Properties predicted by machine learning for known or invented materials (not calculations).

* monoclinic Ba5PbS6 in C2/m: ML-r2SCAN + spin-orbit coupling conduction-band spin splitting 0.0 meV
* monoclinic C4H10I2N10Zn in C2/c: ML-r2SCAN + spin-orbit coupling conduction-band spin splitting 0.0 meV
* rhombohedral BaHgAsBr in R3m: ML-r2SCAN + spin-orbit coupling conduction-band spin splitting 1.9 meV
* P14H10S5 in P-1: ML-r2SCAN + spin-orbit coupling conduction-band spin splitting 0.0 meV